Estimates from a network trained on simulations for materials that may not exist (not simulated directly):

With ML-r²SCAN shifted to the HSE06 gap, we obtain for Ra2YNpO6 (C2/m) a static electronic birefringence of 0.015.
Calculations on LaPdSi2 (P4/nmm) with ML-r²SCAN+rVV10 yield a ħω_p,min of 2.4 eV.
With ML-r²SCAN, we obtain for Pt6ThHf (P4/mmm) an interband part of Im ε(ω) at a photon energy of 0.5 eV of 5.
Calculations on Ir3N5 (C2/c) with ML-r²SCAN yield an energy by which FM order is favored over the best competing order of -6 meV per magnetic atom.